Machine-learning estimates, not calculations

* monoclinic HfO2, Ca_Hf-Be_i complex: ML-HSE binding energy (Ca_Hf (q = -2) + Be_i (q = +2) → (Ca_Hf-Be_i) (q = 0), energy released on pairing) 1.49 eV